compound & functional & Schottky barrier Φ$_{n}$ [eV] \\
\hline
Ir(111) on V2O5(001) (shcherbinaite structure) & ML-r2SCAN+rVV10 with HSE06 band edges & 0.47 \\
Pt$_{3}$Sn(111)/Ca-terminated calcium stannate (010) (orthorhombic perovskite type) stack & ML-r2SCAN+rVV10 with HSE06 band edges & 1.09 \\
iridium(001)/yttrium orthovanadate (110) (zircon type) stack & ML-r2SCAN+rVV10 with HSE06 band edges & 0.75 \\
Re(0001) on Zr-ended SrZrO3(101) (orthorhombic perovskite structure) & ML-r2SCAN+rVV10 with HSE06 band edges & 2.01 \\
lead(001)/strontium fluoride (111) (fluorite type) stack & ML-r2SCAN+rVV10 with HSE06 band edges & 3.50 \\
molybdenum(110)/Pb-terminated lead titanate (100) (tetragonal perovskite type) stack & ML-r2SCAN+rVV10 with HSE06 band edges & 0.69 \\
Cu(001) on SrMoO4(001) (scheelite structure) & ML-r2SCAN+rVV10 with HSE06 band edges & 0.80 \\
Ga(010) on Al-ended LiAlO2(101) (γ-LiAlO2 structure) & ML-r2SCAN+rVV10 with HSE06 band edges & 2.86 \\
scandium trialuminide (111)/zirconia($\bar{1}$11) (baddeleyite structure) stack & ML-r2SCAN+rVV10 with HSE06 band edges & 1.15 \\
nickel(111)/tantalum pentoxide (110) (B-type pentoxide type) stack & ML-r2SCAN+rVV10 with HSE06 band edges & 1.87 \\
tin(100)/ZrO2-terminated barium zirconate (001) (cubic perovskite type) stack & ML-r2SCAN+rVV10 with HSE06 band edges & 1.46 \\
lead(001)/yttrium fluoride (111) (β-YF3 type) stack & ML-r2SCAN+rVV10 with HSE06 band edges & 4.05 \\
CuPd(110)/lithium niobate (11$\bar{2}$0) (lithium niobate type) stack & ML-r2SCAN+rVV10 with HSE06 band edges & 1.13 \\
osmium(0001)/lithium fluoride (001) (rock salt type) stack & ML-r2SCAN+rVV10 with HSE06 band edges & 6.63 \\
niobium(110)/yttrium phosphate (100) (zircon type) stack & ML-r2SCAN+rVV10 with HSE06 band edges & 3.07 \\
rhodium(001)/Sr-terminated strontium hafnate (101) (orthorhombic perovskite type) stack & ML-r2SCAN+rVV10 with HSE06 band edges & 2.73 \\
tungsten(110)/YLF(112) (scheelite type) stack & ML-r2SCAN+rVV10 with HSE06 band edges & 3.92 \\
nickel(111)/beryllium oxide (10$\bar{1}$0) (wurtzite type) stack & ML-r2SCAN+rVV10 with HSE06 band edges & 5.39 \\
Ce(001) on Ga2O3(010) (β-gallia structure) & ML-r2SCAN+rVV10 with HSE06 band edges & 0.30 \\
aluminum(001)/zirconia(001) (baddeleyite structure) stack & ML-r2SCAN+rVV10 with HSE06 band edges & 0.86 \\
Pt$_{3}$Sn(111)/zirconia(001) (tetragonal zirconia structure) stack & ML-r2SCAN+rVV10 with HSE06 band edges & 1.57 \\
CoAl(110) on Y2O3(110) (bixbyite structure) & ML-r2SCAN+rVV10 with HSE06 band edges & 2.26 \\
chromium(110)/barium oxide (110) (rock salt type) stack & ML-r2SCAN+rVV10 with HSE06 band edges & -0.07 \\
chromium(110)/TiO2-terminated strontium titanate (001) (cubic perovskite type) stack & ML-r2SCAN+rVV10 with HSE06 band edges & 0.00 \\